# Predictions of a model fitted to DFT for real and hypothetical materials

[ML-r²SCAN] a-Al2O3 with a crystalline AgHf metal gate, with 4.5 interfacial O atoms per nm² (remark: a learned potential made the glass): work of separation W_sep without relaxation = 3.06 J/m2
[ML-HSE] InAl2P3 in #44: predicted E_gap = 2.27 eV
[ML-r²SCAN+rVV10 with HSE06 band edges] single-layer GaSe contacted by PdTe2 (remark: this method failed a lab check): n-SBH = 1.32 eV
[an ML model of a learned potential] amorphous Ti51As42Sr7 oxynitride with 20% N: density (d) = 4.28 g cm⁻³
[ML-r²SCAN with HSE06's shift] amorphous 73.4TiO2·13Al2O3·13.6ZrO2 (remark: a learned potential made the glass; this method failed a lab check): predicted Tauc optical gap = 4.12 eV
[ML-r²SCAN with HSE06 band edges] BaYAlS4 in #11, Cl_S defect (remark: further charges may be stable): (+/0) CTL above the VBM = 2.72 eV
[ML-RPBE] Ni4Cu5 in #139, (101)-oriented surface: adsorption energy of CO calculated with the RPBE functional = -1.65 eV
[ML-r²SCAN] a-HfO2 with an IrY metal gate (remark: a learned potential made the glass): work of separation W_sep without relaxation = 3.20 J/m2
[ML-r²SCAN] Ca2Co3Sb4IrPd3 in #146: heat of formation = -0.42 eV/atom
[an ML model of a learned potential] amorphous Ge16As27Te57: density (d) = 5.23 g cm⁻³
[ML-r²SCAN] TiV8Zn4CrAu in #187: shear modulus = 57 GPa
[ML-HSE] scandium sesquisulfide in #70, F_S defect (remark: further charges may be stable): (+/0) CTL above the VBM = 2.00 eV